Properties predicted by machine learning for real and hypothetical materials (not simulated directly)

When Y5VCo11Si7 (R-3m) is calculated with ML-DFT (r2SCAN), the crystallographic density Dx is 6.55 g/cm^3.